Estimated by a model fitted to DFT

crystal & symmetry & case & functional & result \\
\hline
4H-SiC & - & Cl_Si-C_i complex & ML-estimated HSE06 & pair binding energy at total charge +1 3.93 eV \\
wurtzite AlN & - & interstitial Cr next to interstitial Na & ML-estimated HSE06 & energy released by the reaction Cr_i(-1) + Na_i(+1) → Cr_i–Na_i(0) 1.18 eV \\
alpha-Al2O3 & R-3c & substitutional Hf on the Al sublattice next to interstitial Be & estimated HSE06 & binding energy associated with Hf_Al(-1) + Be_i(0) → Hf_Al–Be_i(-1) 1.63 eV \\
wurtzite GaN & - & Y on Ga's site next to interstitial Ga & surrogate HSE06 & complex binding energy for total charge +3 1 eV \\
β-Si3N4 & - & one O atom in an interstitial position and substitutional I on the N site on neighbouring sites & estimated HSE06 & binding energy (positive if they attract) (Fermi level at the conduction band's bottom) 0.3 eV \\
zinc-blende SiGe & - & As_Si-Mg_Ge complex, an ordered alloy & ML-estimated HSE06 & binding energy (positive if they attract) (As_Si(+1) + Mg_Ge(-2) → As_Si–Mg_Ge(-1)) 1.2 eV \\
monoclinic HfO2 & - & Be on Hf's site next to La on Hf's site & surrogate HSE06 & binding energy (attraction positive) for Be_Hf(-2) + La_Hf(-1) → Be_Hf–La_Hf(-3) 0.28 eV \\
monoclinic ZrO2 & P21/c & substitutional Be on the Zr sublattice next to a Na interstitial & ML-HSE06 & binding energy (positive if they attract) (Fermi level at the conduction band's bottom) 1.37 eV \\